Values estimated by a neural network for real and hypothetical materials:

With ML-r²SCAN+U, we obtain for Ba12Nb8Ni4S27O9 (P-1) (at 300 K) a heat-carrier mean free path (median) of 22 nm.

Calculations on rhombohedral Rb<sub>2</sub>K<sub>2</sub>HgSb<sub>2</sub> (#166) (absolute temperature 300 K) with ML-r²SCAN+rVV10 yield a heat-carrier mean free path (median) of 19 nm.

With ML-r²SCAN, we obtain for tetragonal Zr<sub>2</sub>Pt<sub>2</sub>InSb (#122) (absolute temperature 300 K) a heat-carrier mean free path (median) of 76 nm.

Calculations on PbCdS2 (Fd-3m) (at 300 K) with ML-r²SCAN+rVV10 yield a heat-carrier mean free path (median) of 13 nm.

With ML-r²SCAN+U+rVV10, we obtain for triclinic Cs<sub>2</sub>NaFe<sub>3</sub>AgBr<sub>6</sub>Cl<sub>6</sub> (#1) (absolute temperature 300 K) a heat-carrier mean free path (median) of 7 nm.

With ML-r²SCAN, we obtain for triclinic Cu<sub>3</sub>Cr<sub>2</sub>O<sub>9</sub> (#2) (absolute temperature 300 K) a heat-carrier mean free path (median) of 4 nm.

Calculations on LiMgAlN2 (P21/c) (at 300 K) with ML-r²SCAN yield a heat-carrier mean free path (median) of 66 nm.

With ML-r²SCAN, we obtain for tetragonal K<sub>3</sub>Re<sub>2</sub>OBr<sub>10</sub> (#97) (absolute temperature 300 K) a heat-carrier mean free path (median) of 8 nm.

Calculations on hexagonal K<sub>3</sub>PO<sub>4</sub> (#173) (absolute temperature 300 K) with ML-r²SCAN yield a heat-carrier mean free path (median) of 7 nm.

Calculations on orthorhombic BiCdSe<sub>2</sub>Cl (#62) (absolute temperature 300 K) with ML-r²SCAN yield a heat-carrier mean free path (median) of 14 nm.

With ML-r²SCAN+U, we obtain for tetragonal Sr<sub>4</sub>Cu<sub>6</sub>NiSe<sub>2</sub>O<sub>20</sub> (#82) (absolute temperature 300 K) a heat-carrier mean free path (median) of 17 nm.

With ML-r²SCAN, we obtain for monoclinic RaAs<sub>2</sub>O<sub>6</sub> (#14) (absolute temperature 300 K) a heat-carrier mean free path (median) of 14 nm.

Calculations on orthorhombic Ra<sub>2</sub>SiO<sub>4</sub> (#62) (absolute temperature 300 K) with ML-r²SCAN yield a heat-carrier mean free path (median) of 9 nm.

Calculations on orthorhombic CuNb<sub>2</sub>O<sub>6</sub> (#47) (absolute temperature 300 K) with ML-r²SCAN yield a heat-carrier mean free path (median) of 18 nm.

With ML-r²SCAN, we obtain for orthorhombic SrCu<sub>3</sub>O<sub>4</sub> (#65) (absolute temperature 300 K) a heat-carrier mean free path (median) of 14 nm.

Calculations on rhombohedral Mg<sub>4</sub>Te<sub>3</sub>O (#160) (absolute temperature 300 K) with ML-r²SCAN+rVV10 yield a heat-carrier mean free path (median) of 37 nm.